Estimates for ideal, clean interfaces

In(101) on TiAl-ended Ti3AlC(111) (antiperovskite structure) / ML-r2SCAN+rVV10 (remark: this method has passed no lab check, and failed one on pairs that react) / work of separation: 2.5 J/m²
cubic VIr$_3$ (110) grown on cubic InSb (110) / ML-r2SCAN+rVV10 (remark: this method failed a lab check: work of separation) / work of separation: 2.99 J/m²
hexagonal LaCu$_2$ (10-10) grown on hexagonal MoTe$_2$ (0001) / ML-r2SCAN+rVV10 (remark: this method failed a lab check: work of separation) / work of separation: 1.03 J/m²
Im-3m K(100) on P63/mmc Ho(0001) / ML-r2SCAN+rVV10 / work of separation: 0.72 J/m²
Pm-3m SrMg(100) on I-42m V3S(110) / ML-r2SCAN+rVV10 / work of separation: 1.91 J/m²
cubic PtAl (110) grown on hexagonal Zr$_5$Si$_3$ (10-10) / ML-r2SCAN+rVV10 / work of separation: 3.95 J/m²
cubic Mo$_3$Si (100) grown on cubic V$_3$Si (100) / ML-r2SCAN+rVV10 / work of separation: 5.26 J/m²
P-3m1 BaMg2As2(10-11) on R-3m NaLuS2(10-14) / ML-r2SCAN+rVV10 / work of separation: 0.55 J/m²